{"formula": "Mg2CdF6", "sg": "P-31m", "xc": "ML-r2SCAN+U", "longitudinal sound speed [km/s]": 5.9}